Estimates for ideal, clean interfaces

Within ML-estimated r2SCAN+rVV10, Pt2Si(100) (I4/mmm) on an AuBr(001) (P42/ncm) substrate (remark: this method failed a lab check: work of separation) is found to have an ideal work of separation (W_sep) of 0.5 J/m2.
Mo5Si3(100) (I4/mcm) on a ZrSi(001) (Cmcm) substrate was studied in ML-estimated r2SCAN+rVV10, where its ideal work of separation (W_sep) equals 3.5 J/m2.
Within ML-estimated r2SCAN+rVV10, BaAg2(011) (Imma) on a Nb3B2(100) (P4/mbm) substrate is found to have an ideal work of separation (W_sep) of 2 J/m2.
NiAs(10-10) (P63/mmc) on a Mg4Nb2O9(0001) (P-3c1) substrate was studied in ML-estimated r2SCAN+rVV10 (remark: this method failed a lab check: work of separation), where its ideal work of separation (W_sep) equals 0.5 J/m2.